Machine-learning estimates, not calculations

surrogate r2SCAN+rVV10 predicts that a Fdd2 Sr3As4(010)/P6_3mc MgTe(10-10) junction has a work of separation W_sep of 0.77 J m-2. surrogate r2SCAN+rVV10 gives an I4/mmm SrGa4(103)/Pm-3m RuAl(110) junction a work of separation W_sep of 2.76 J m-2. surrogate r2SCAN+rVV10 gives an Im-3m Mo(100)/Fddd TiGe2(111) junction a work of separation W_sep of 4.07 J m-2. surrogate r2SCAN+rVV10 predicts that La(001) on a Nb-terminated 211 MAX-structured Nb2AlC(0001) substrate (remark: this method has passed no lab check, and failed one on pairs that react) has a work of separation W_sep of 2.89 J m-2. surrogate r2SCAN+rVV10 gives a P4_2/mnm TaO2(100)/Pnma SnSe(100) junction (remark: this method failed a lab check: work of separation) a work of separation W_sep of 0.28 J m-2. surrogate r2SCAN+rVV10 gives a Pnma NiGe(101)/P4_32_12 SiO2(100) junction (remark: this method failed a lab check: work of separation) a work of separation W_sep of 2.2 J m-2. surrogate r2SCAN+rVV10 gives a R-3m Sr3P2O8(01-12)/R-3 ZnPtF6(01-12) junction a work of separation W_sep of 0.8 J m-2. surrogate r2SCAN+rVV10 predicts that an Im-3m W(110)/Fm-3m PmPo(100) junction has a work of separation W_sep of 2.33 J m-2. surrogate r2SCAN+rVV10 predicts that a P-31m Ta2N(10-10)/R-3m AgScO2(01-12) junction (remark: this method failed a lab check: work of separation) has a work of separation W_sep of 2.53 J m-2. surrogate r2SCAN+rVV10 gives I4/mcm Mo5Si3(100) on Pm-3m LiTl(100) a work of separation W_sep of 2.08 J m-2. surrogate r2SCAN+rVV10 predicts that Fm-3m Pd(100) on Imm2 Cu2SnTe3(121) has a work of separation W_sep of 2.51 J m-2. surrogate r2SCAN+rVV10 predicts that Cmcm Pd3Te2(010) on R-3m PdCoO2(0001) has a work of separation W_sep of 3.18 J m-2. surrogate r2SCAN+rVV10 predicts that a Pnma LaBO3(101)/Fm-3m Rb2TeCl6(100) junction has a work of separation W_sep of 0.33 J m-2. surrogate r2SCAN+rVV10 gives I4/m Nb4N5(100) on Pnma Ca2GeO4(101) (remark: this method failed a lab check: work of separation) a work of separation W_sep of 1.72 J m-2. surrogate r2SCAN+rVV10 gives a Pm-3n Mo3Ge(111)/R-3m Ti8C5(0001) junction a work of separation W_sep of 4.35 J m-2. surrogate r2SCAN+rVV10 gives P63/mmc Pt2B(10-10) on Pm-3m TiRu(110) a work of separation W_sep of 4.84 J m-2. surrogate r2SCAN+rVV10 gives a Cmcm YGe3(010)/F-43m TiCoSb(110) junction (remark: this method failed a lab check: work of separation) a work of separation W_sep of 2.62 J m-2. surrogate r2SCAN+rVV10 predicts that a Cmme Pb2OClF(010)/C2/c Ba2ZnO3(001) junction has a work of separation W_sep of 0.66 J m-2. surrogate r2SCAN+rVV10 gives a Pm-3m TiRu(100)/Fm-3m Xe(111) junction (remark: this method failed a lab check: work of separation) a work of separation W_sep of 0.38 J m-2. surrogate r2SCAN+rVV10 predicts that a Pm-3m LaPb3(110)/Cmce Ga(111) junction has a work of separation W_sep of 1.53 J m-2. surrogate r2SCAN+rVV10 gives a P4/nmm BiOCl(001)/I4/mcm SrS2(112) junction a work of separation W_sep of 0.44 J m-2. surrogate r2SCAN+rVV10 gives a Cmcm TaB(010)/I4/mmm Ba2ZrO4(001) junction (remark: this method failed a lab check: work of separation) a work of separation W_sep of 1.26 J m-2. surrogate r2SCAN+rVV10 predicts that an I4_1/a SrZnF4(101)/Cmc2_1 SrBi2Ta2O9(110) junction has a work of separation W_sep of 1.41 J m-2. surrogate r2SCAN+rVV10 gives Im-3m Fe(110) on I222 Ag2BaSnS4(010) (remark: this method failed a lab check: work of separation) a work of separation W_sep of 1.92 J m-2. surrogate r2SCAN+rVV10 predicts that an Im-3m Li(111)/P-6m2 GaSe(0001) junction (remark: this method failed a lab check: work of separation) has a work of separation W_sep of 0.63 J m-2. surrogate r2SCAN+rVV10 predicts that P63/mmc Ta4AlC3(0001) on P42/mnm IrO2(110) has a work of separation W_sep of 4.68 J m-2. surrogate r2SCAN+rVV10 predicts that an I4/mcm Zr2Ni(110)/P6_3/mmc Hf(10-10) junction has a work of separation W_sep of 3.52 J m-2. surrogate r2SCAN+rVV10 gives Pnma PdSi(101) on F-43m BeS(100) (remark: this method failed a lab check: work of separation) a work of separation W_sep of 1.02 J m-2. surrogate r2SCAN+rVV10 predicts that a Pmmn Ag3Sn(001)/Fm-3m ScAs(100) junction has a work of separation W_sep of 0.99 J m-2. surrogate r2SCAN+rVV10 predicts that P-421c Pd4S(100) on P21/c ZrO2(11-1) (remark: this method failed a lab check: work of separation) has a work of separation W_sep of 1.28 J m-2. surrogate r2SCAN+rVV10 predicts that a Pbam Ru5Si3(010)/P6_3/mmc Hf(10-10) junction has a work of separation W_sep of 4.89 J m-2. surrogate r2SCAN+rVV10 predicts that a Fd-3m SrPd2(100)/I-43d Y2C3(100) junction has a work of separation W_sep of 2.71 J m-2.